Predictions of a model fitted to DFT for real and hypothetical materials (not calculations).

Crystal; Symmetry; Case; Theory; Remark; Result
monoclinic Co3F12NaSr2; No. 12; -; ML-r2SCAN+U; -; bulk modulus 64 GPa
Zr in an hcp Co matrix (T = 600 K); -; -; ML-r2SCAN meta-GGA; -; free energy of segregation to grain boundaries -0.9 eV
monoclinic C2Rb3Sn2 (20-1); No. 11; -; ML-r2SCAN meta-GGA; -; work function 2.2 eV
Fe(110) coating on diamond-type C(111); -; -; ML-r2SCAN+rVV10; this method failed a lab check; work of separation 2.5 J/m²
monoclinic AsCo3K3O12Ta2 (221); No. 15; from the bulk band edges; ML-r2SCAN+U; -; ionization energy 5.1 eV
Al0.4375Ga0.5625P0.8125Sb0.1875/In0.375Ga0.625As0.0625P0.9375 interface (substrate: GaAs(001)); -; -; ML-HSE06+SOC; this method failed a lab check; hole barrier from the first layer into the second 0.2 eV
monoclinic MgMn4Te8; No. 12; -; ML-r2SCAN+rVV10; -; shear modulus 17 GPa
K2Li2HfS4; C2/m; -; ML-HSE06 hybrid DFT; -; predicted band gap 2.3 eV
Bi4As2S3; P-3m1; interstitial Pd; an ML model of the study of a defect (r2SCAN+rVV10, against HSE06's band edges); further charges may be stable; defect's formation energy in mid-gap, under the growth that favours it 0.5 eV
Pb2ZnTeO6; Fm-3m; (111) surface, from the bulk band edges; ML-r2SCAN meta-GGA; -; ionization energy 5.9 eV
a-HfSiO4 covered by crystalline MgWC2, with 4.5 O/nm² at the interface; -; -; ML-r2SCAN meta-GGA; "a learned potential made the glass; this method failed a lab check"; effective work function 4.1 eV
Co(0001) coating on Ca-terminated CaZrO3(010); -; -; ML-r2SCAN+rVV10 with HSE06 band edges; -; electron barrier 1.9 eV
hexagonal C2NiSc; No. 194; neutral V_Ni, Ni-rich conditions; ML-r2SCAN meta-GGA; -; formation energy 1.4 eV
orthorhombic O6TaTiY (013); No. 62; -; ML-r2SCAN meta-GGA; -; ionization energy 6.9 eV
tetragonal inverse spinel Mg2O4Sn; -; -; ML-r2SCAN meta-GGA; -; mean linear thermal expansion at 300 K 7 ppm/K
ScAs on CdS(0001); -; -; ML-r2SCAN meta-GGA; -; interface energy -0.7 J/m²
monoclinic Br6CrLi2Na; No. 15; -; ML-r2SCAN+U; -; formation energy -1.4 eV per atom
Bi2NiPtO8; Cmmm; -; ML-r2SCAN+U; -; plasma frequency 0.9 eV
Ca4As2S; I-42d; -; ML-r2SCAN meta-GGA; without LO-TO splitting; highest zone-center phonon 258 cm⁻¹
Ir(111) coating on layered boron nitride-type BN(0001); -; -; ML-r2SCAN+rVV10 with HSE06 band edges; -; electron barrier 4.0 eV
rhombohedral In3ScSe6; No. 146; neutral V_Sc, Sc-rich conditions; ML-r2SCAN+rVV10; -; formation energy 7.0 eV
P6/mmm YbSi2(11-21) on P21/m Pt6Si5(001); -; -; ML-r2SCAN+rVV10; this method failed a lab check; work of separation 2.7 J/m²
triclinic GeH2K3NO3; No. 2; -; ML-r2SCAN, quasi-harmonic to first order; -; mean linear thermal expansion at 300 K by r2SCAN 25 10⁻⁶/K
crystalline Ir3W on amorphous Al2O3; -; -; ML-r2SCAN meta-GGA; "a learned potential made the glass; this method failed a lab check"; effective work function 5.1 eV
TiB/Si(001) metal-semiconductor junction, with As segregated at the interface; -; -; ML-r2SCAN with HSE06 band edges; this method failed a lab check; electron barrier 0.3 eV
Sc3VIn2; Cmcm; (113) surface; ML-r2SCAN meta-GGA; -; work function 3.8 eV
orthorhombic La3PtSn (101); No. 62; -; ML-DFT (PBEsol); -; work function 2.9 eV
monoclinic As3Ge8Mn8P12Sb; No. 5; -; ML-r2SCANh; -; formation energy -0.2 eV per atom
tetragonal Co5ScZr4 (100); No. 123; -; ML-r2SCAN meta-GGA; -; work function 3.8 eV
a-Al2Hf2O7 deposited on InP; -; -; ML-r2SCAN with hybrid band edges; "a learned potential made the glass; this method failed a lab check"; electron barrier 2.9 eV
Y0.5Bi0.5ScO3/PbHfO3 interface (substrate: KTa0.25Nb0.75O3(001)); -; -; an ML model of a dielectric-dependent hybrid+SOC; this method failed a lab check; electron barrier from the first layer into the second -1.3 eV
orthorhombic La4LiNiO8; No. 65; -; ML-HSE06 hybrid DFT; -; predicted band gap 3.1 eV